Surrogate-model predictions

Crystal, Theory, Remark, Result
SmRh (110) [Pm-3m] with a ZrSi (010) [Cmcm] overlayer, ML-predicted r²SCAN+rVV10, -, separation work 2.87 J/m^2
Pm-3m FeRh(100) on Cmce Ba5Sb4(100), ML-predicted r²SCAN+rVV10, this method failed a lab check: work of separation, separation work 1.89 J/m^2
Sr-ended SrZrO3 (010) covered by Cu (001), ML-predicted r²SCAN+rVV10, this method failed a lab check: a work of adhesion's change between two substrates, ideal work of separation (W_sep) 1.03 J/m^2
TiTe2 (0001) [P-3m1] with a NdZn (110) [Pm-3m] overlayer, ML-predicted r²SCAN+rVV10, -, separation work 1.42 J/m^2